Estimated by a model fitted to DFT

1. h-BN (P6$_3$/mmc, #194), complex formed by a Fe interstitial defect and a H interstitial defect: estimated HSE06 (remark: shallow levels aren't counted) (+/2+) double donor level above the valence band 0.36 eV
2. monoclinic Ga$_2$O$_3$, complex formed by N on the O site and Sr on the Ga site: estimated HSE06 pairing energy ($\mathrm{N_{O}}^{2+}$ + $\mathrm{Sr_{Ga}}^{0}$ → ($\mathrm{N_{O}}$–$\mathrm{Sr_{Ga}}$)$^{2+}$, > 0 is attractive) 1.63 eV
3. zinc blende GaAs (F-43m, #216), complex formed by Se on the As site and a Ga vacancy: ML-predicted HSE06 pairing energy ($\mathrm{Se_{As}}^{+}$ + $\mathrm{V_{Ga}}^{2-}$ → ($\mathrm{Se_{As}}$–$\mathrm{V_{Ga}}$)$^{-}$, > 0 is attractive) 1.17 eV
4. alpha-quartz GeO$_2$ (P3$_1$21, #152), complex formed by Ti on the Ge site and a H interstitial defect: ML-estimated HSE06 pairing energy (Fermi level at the conduction band minimum, > 0 is attractive) 0.59 eV
5. hafnon (HfSiO$_4$), complex formed by Al on the Hf site and Cd on the Hf site: ML-HSE06 pairing energy ($\mathrm{Al_{Hf}}^{-}$ + $\mathrm{Cd_{Hf}}^{-}$ → ($\mathrm{Al_{Hf}}$–$\mathrm{Cd_{Hf}}$)$^{2-}$, > 0 is attractive) 0.14 eV
6. wurtzite BeO (P6$_3$mc, #186), O-vacancy-assisted migration of O-site Cl, q=-1: ML-estimated r²SCAN migration barrier 5.89 eV
7. alpha-Al2O3 (R-3c), Fe on Al's site next to interstitial vanadium (V, which isn't a vacancy): ML-HSE06 (remark: shallow levels aren't counted) (3-/2-) triple acceptor level above the valence band 7.9 eV
8. α-GaN, complex formed by Na on the Ga site and a F interstitial defect: ML-predicted HSE06 pairing energy ($\mathrm{Na_{Ga}}^{-}$ + $\mathrm{F_{i}}^{+}$ → ($\mathrm{Na_{Ga}}$–$\mathrm{F_{i}}$)$^{0}$, > 0 is attractive) 1.8 eV
9. low quartz (SiO$_2$), complex formed by B on the Si site and Y on the Si site: surrogate HSE06 pairing energy (neutral defects, > 0 is attractive) 1.8 eV
10. bulk 2H-WSe$_2$ (P6$_3$/mmc, #194), interstitial Bi ($\mathrm{Bi_{i}}$) diffusion, q=+3: estimated r²SCAN migration barrier 1.74 eV
11. Al (Fm-3m), Sb migration by the vacancy mechanism, fcc, on Al's site, paired with a vacancy of Al: ML-predicted r²SCAN migration barrier 0.91 eV
12. HfZrO4 (Pc), Lu on Hf's site next to Ta on Hf's site, an ordered alloy: ML-HSE06 (remark: shallow levels aren't counted) (0/+) donor level above the valence band 0.45 eV